Surrogate-model predictions (not first-principles results).

[ML-HSE06] GeSe3Sn (P21/c, #14), (100) facet, from the bulk band edges: electron affinity (EA) = 4.0 eV
[ML-r²SCAN+U] TiV2MoO6 (R3), (11-20) surface, from the bulk band edges: electron affinity (EA) = 3.8 eV
[ML-r2SCAN] O6Pd3Sr2Zn (Fmmm, #69), (001) facet, from the bulk band edges: electron affinity (EA) = 1.5 eV
[ML-r²SCAN+rVV10] AlAs3InRb3S20 (C222, #21), (101) facet, from the bulk band edges: electron affinity (EA) = 3.5 eV
[ML-HSE06] SrPr2CdO5 (I4/mcm), (101) surface, from the bulk band edges (remark: 4f levels left out): electron affinity (EA) = 1.9 eV
[ML-HSE06] Rb4B9S9 (P-1), (001) surface, from the bulk band edges: electron affinity (EA) = 0.9 eV
[ML-HSE06] SrBi2O4 (R-3m), (0001) surface, from the bulk band edges: electron affinity (EA) = 1.8 eV
[ML-HSE06] CdHg2S3 (Cmc21, #36), (110) facet, from the bulk band edges: electron affinity (EA) = 5.2 eV